Machine-learning estimates, not calculations

ML-estimated r2SCAN+rVV10 predicts that the cubic ScB12 (110)/orthorhombic Pd2B (101) interface has a work of separation (WoS) of 3.2 J m⁻².

ML-estimated r2SCAN+rVV10 predicts that Ni(001) on Li2O(110) (antifluorite structure) (remark: this method failed a lab check: a work of adhesion's change between two substrates) has an interfacial cleavage energy of 1.4 J m⁻².

ML-estimated r2SCAN+rVV10 predicts that the orthorhombic Zr2Se (100)/tetragonal La2O2Te (101) interface (remark: this method failed a lab check: work of separation) has a work of separation (WoS) of 0.7 J m⁻².

ML-estimated r2SCAN+rVV10 predicts that the tetragonal WSi2 (001)/cubic PtAl (110) interface has a work of separation (WoS) of 3.3 J m⁻².